Neural-network predictions for materials that may not exist:

compound & symmetry & functional & ionic permittivity \\
\hline
triclinic Sn₂O(PO₄) & P1̄ & ML-r²SCAN & 10 \\
tetragonal Rb₁₈Cl₈O₃F₄ & I4mm & ML-r²SCAN and r²SCAN+rVV10 & 4.6 \\
Rb2CrSe4 & R32 & ML-r²SCAN+rVV10 and HSE06 & 2.7 \\
thiospinel FeRh₂S₄ & - & ML-r²SCAN & 1.8 \\
monoclinic Ag₂In₂SiS₆ & Cc & ML-r²SCAN & 4.3 \\
monoclinic PbCuPuS₃ & P2₁/m & ML-r²SCAN and r²SCAN+rVV10 & 19 \\
C9H12N8 & P-1 & ML-r²SCAN & 1.4 \\
monoclinic Zn₅Si₂O₈F₂ & P2₁/c & ML-r²SCAN & 5 \\
monoclinic CoTh₂Se₅ & C2/c & ML-r²SCAN and HSE06 & 16 \\
monoclinic Ba₂Mg₂As₃ & C2/m & ML-r²SCAN and r²SCAN+rVV10 & 7 \\
trigonal RbGeIO₆ & P312 & ML-r²SCAN & 3.9 \\
orthorhombic AgBiF₄ & Pnma & ML-r²SCAN & 24 \\